Learned estimates of DFT results for real and hypothetical materials (not first-principles results)

Calculations on the (100) surface of Re6CoCu in P4/mmm with ML-r²SCAN yield a γ_surf of 2.90 J/m^2.